ML-r²SCAN gives lanthanum yttrium oxide (R$\bar{3}$c, No. 167) (at 300 K) an isotopically pure lattice thermal conductivity of 2.02 W/(m·K).

ML-r²SCAN predicts that KTlCr$_2$O$_8$ (potassium thallium chromium oxide) (Fmmm, No. 69) (at 300 K) has an isotopically pure lattice thermal conductivity of 0.98 W/(m·K).

ML-r²SCAN gives C$_{18}$H$_{24}$N$_6$NiS$_4$ (C2, No. 5) (temperature: 300) a r2SCAN-BTE orientationally averaged lattice thermal conductivity at room temperature in the isotopically pure limit of 1.18 W/(m·K).

ML-r²SCAN gives ScAlSb$_2$ (scandium aluminum antimonide) (I$\bar{4}$2d, No. 122) (temperature: 300) a r2SCAN-BTE orientationally averaged lattice thermal conductivity at room temperature in the isotopically pure limit of 5.2 W/(m·K).

ML-r2SCAN+rVV10 predicts that LiGdBr4 (I41/a) has a r2SCAN-BTE orientationally averaged lattice thermal conductivity at room temperature in the isotopically pure limit of 0.99 W/(m·K).

ML-r2SCAN+rVV10 gives GaPRu$_3$SeS$_9$ (Cm, No. 8) (at 300 K) an isotopically pure lattice thermal conductivity of 9.2 W/(m·K).

ML-r²SCAN gives NaZr5Be5VN12 (Pmm2) a r2SCAN-BTE orientationally averaged lattice thermal conductivity at room temperature in the isotopically pure limit of 10.3 W/(m·K).

ML-r²SCAN gives YLa$_2$O$_4$Br (P4/mmm, No. 123) a r2SCAN-BTE orientationally averaged lattice thermal conductivity at room temperature in the isotopically pure limit of 5.6 W/(m·K).

ML-r²SCAN predicts that RbBa$_3$Mo$_2$F$_{15}$ (rubidium barium molybdenum fluoride) (Pm, No. 6) (at 300 K) has an isotopically pure lattice thermal conductivity of 0.82 W/(m·K).

ML-r2SCAN+rVV10 predicts that LiZnSe$_3$ (lithium zinc selenide) (P$\bar{3}$1m, No. 162) has a r2SCAN-BTE orientationally averaged lattice thermal conductivity at room temperature in the isotopically pure limit of 1.24 W/(m·K).

ML-r²SCAN predicts that FrLiAm$_2$O$_4$ (francium lithium americium oxide) (Cmcm, No. 63) (at 300 K) has an isotopically pure lattice thermal conductivity of 3.06 W/(m·K).

ML-r²SCAN predicts that CoH$_{23}$C$_{26}$N$_{10}$ (Cm, No. 8) (temperature: 300) has a r2SCAN-BTE orientationally averaged lattice thermal conductivity at room temperature in the isotopically pure limit of 1.46 W/(m·K).

ML-r2SCAN+rVV10 gives rhombohedral Bi2AlSbTe6 (R3) (temperature: 300) a r2SCAN-BTE orientationally averaged lattice thermal conductivity at room temperature in the isotopically pure limit of 1.22 W/(m·K).

ML-r2SCAN+rVV10 predicts that SrMg$_2$S$_3$ (strontium magnesium sulfide) (P$\bar{3}$m1, No. 164) (at 300 K) has an isotopically pure lattice thermal conductivity of 4.0 W/(m·K).

ML-r²SCAN predicts that TiAlV intermetallic (F$\bar{4}$3m, No. 216) has a r2SCAN-BTE orientationally averaged lattice thermal conductivity at room temperature in the isotopically pure limit of 21.9 W/(m·K).

ML-r²SCAN predicts that Hg2CdZnTe4 (R32) (at 300 K) has an isotopically pure lattice thermal conductivity of 0.58 W/(m·K).

ML-r2SCAN+rVV10 gives CaAlTaO5 (C2/c) (at 300 K) an isotopically pure lattice thermal conductivity of 3.3 W/(m·K).

ML-r²SCAN gives Rb$_2$Si$_2$Pt$_2$O$_7$ (P$\bar{1}$, No. 2) a r2SCAN-BTE orientationally averaged lattice thermal conductivity at room temperature in the isotopically pure limit of 2.52 W/(m·K).

ML-r2SCAN+rVV10 predicts that SrYAgTe2S (Cmcm) (at 300 K) has an isotopically pure lattice thermal conductivity of 1.60 W/(m·K).

ML-r²SCAN predicts that Ca6N3HBr2 (P-3m1) (temperature: 300) has a r2SCAN-BTE orientationally averaged lattice thermal conductivity at room temperature in the isotopically pure limit of 4.8 W/(m·K).

ML-r²SCAN gives Li$_{13}$Zn$_4$N$_7$ (lithium zinc nitride) (C2, No. 5) (at 300 K) an isotopically pure lattice thermal conductivity of 3.7 W/(m·K).

ML-r²SCAN gives IrP$_2$O$_7$ (P$\bar{1}$, No. 2) (at 300 K) an isotopically pure lattice thermal conductivity of 7.6 W/(m·K).

ML-r²SCAN predicts that SrWN3 (P1) (at 300 K) has an isotopically pure lattice thermal conductivity of 7.0 W/(m·K).

ML-r²SCAN gives CsNaC2 (Pbcm) (at 300 K) an isotopically pure lattice thermal conductivity of 1.50 W/(m·K).

ML-r2SCAN+rVV10 gives InCuGe$_2$P$_4$ (I$\bar{4}$, No. 82) (temperature: 300) a r2SCAN-BTE orientationally averaged lattice thermal conductivity at room temperature in the isotopically pure limit of 30.7 W/(m·K).

ML-r2SCAN+U predicts that Zn$_4$MnO$_5$ (zinc manganese oxide) (Cmc2$_1$, No. 36) (at 300 K) has an isotopically pure lattice thermal conductivity of 23.7 W/(m·K).

ML-r2SCAN+rVV10 predicts that CaHo$_2$S$_4$ (calcium holmium sulfide) (Pnma, No. 62) has a r2SCAN-BTE orientationally averaged lattice thermal conductivity at room temperature in the isotopically pure limit of 2.84 W/(m·K).

ML-r2SCAN+rVV10 gives Au$_2$Ba$_4$Se$_2$S$_5$ (P4/mbm, No. 127) (at 300 K) an isotopically pure lattice thermal conductivity of 1.83 W/(m·K).

ML-r2SCAN+U predicts that GaVMoO$_7$ (gallium vanadium molybdenum oxide) (I$\bar{4}$, No. 82) (at 300 K) has an isotopically pure lattice thermal conductivity of 1.90 W/(m·K).

ML-r²SCAN gives Ba2CaAlO4F (Fmmm) a r2SCAN-BTE orientationally averaged lattice thermal conductivity at room temperature in the isotopically pure limit of 2.25 W/(m·K).

ML-r²SCAN gives Bi$_2$Sr$_2$O$_2$Se$_3$ (C2/m, No. 12) (at 300 K) an isotopically pure lattice thermal conductivity of 1.49 W/(m·K).

ML-r2SCAN+U+rVV10 gives Rb$_3$ScU$_3$Cl$_{18}$ (rubidium scandium uranium chloride) (P$\bar{1}$, No. 2) (at 300 K) an isotopically pure lattice thermal conductivity of 0.45 W/(m·K).